- amorphous As39La34Ta27 oxide: ML-DFT (r2SCAN) (remark: a learned potential made the glass) estimated band gap including tail states 3.83 eV